In place of calculations or measurements, all entries below give a machine-learned model's estimate of what the named method would yield. Some random noise has been added.

What does ML-estimated DFT-HSE06 give for the binding energy of the complex for neutral defects (isolated defects minus complex) of the Cl_i-O_S complex in 2H-tungsten(IV) sulfide (No. 194)? 0.7 eV.
The segregation energy per dopant atom that ML-estimated DFT-r2SCAN assigns to the Se-on-Si substitution at an interface site in the TaB/Si (110) stack (remark: an idealized interface) is -1.79 eV.
If ML-estimated DFT-r2SCAN is used for interstitial Ta at the junction of VSi$_2$ and Ge (110) (remark: an idealized interface), the resulting best-site segregation energy (interface minus semiconductor interior) is -3.9 eV.
Based on ML-estimated DFT-r2SCAN, the interfacial segregation energy (energy at the preferred interface site, taking the semiconductor interior as zero) for the O_i defect where Au meets Si (111) (remark: an idealized interface) is estimated at -0.23 eV.
When Ba on Ge's site next to interstitial Nb in diamond-cubic Ge (Fd-3m) is treated with ML-estimated DFT-HSE06, the binding energy (positive if they attract) (between neutral defects) is 2.6 eV.
In the ML-estimated DFT-HSE06 description of the complex formed by Sr at a substitutional site and the F interstitial in elemental silicon-I, the binding energy Eb (> 0 is attractive) for neutral pair from neutral constituents is 2.2 eV.
